Estimates, from a fitted model

# ML-estimated highest zone-center phonon frequency [cm⁻¹]; ML-estimated thermal conductivity k [W/(m K)]; ML-estimated elastic modulus [GPa]
Cu₂ZnP₂: 380 19.2 110
Ru₀.₃Ni₀.₇As: 310 10.3 170
P63cm HoInO3: 630 9.3 180
Fe0.25Mn0.25Zn0.005Cd0.245In0.17GeSe3: 320 1.11 44
InNi₂AsO₆: 790 6.1 180
Rb₂NiC₂: 1900 2.23 37
HgAs4Se7: 270 0.76 37
Y₄OsBr₄: 250 1.12 51
RbZnAsO₄ (Pna2₁, No. 33): 910 1.96 49
LiZnO₆Br₃: 780 1.43 48
K₃SeS₃Br: 430 0.60 21
BaIr₀.₅Pt₀.₅O₃: 660 2.27 110
ZnAlGe₀.₂₅Sn₀.₇₅H: 1000 3.19 72
LiSe2: 310 1.65 46
La₂BaNiO₆Pb₀.₀₉₂Sr₀.₀₀₈ (P2₁/c, No. 14): 670 1.66 120
Ga₅C₃N: 890 7.6 220
AgGeN: 790 5.4 110
KVCu₂Te₄: 290 1.20 24
Cs₃Yb₂Bi₂Br₁₅: 200 0.437 15
Pt₃Y₄: 180 4.29 70
I1.2Cl0.8O7: 1300 2.02 28
CaTiO₂: 570 6.8 250
Ba₃LaO₇V (P6₃mc, No. 186): 810 1.11 80
Li₄Mn₅Cd₃O₁₃: 640 3.31 150
K₂TiO₃ (P3̄, No. 147): 800 2.15 60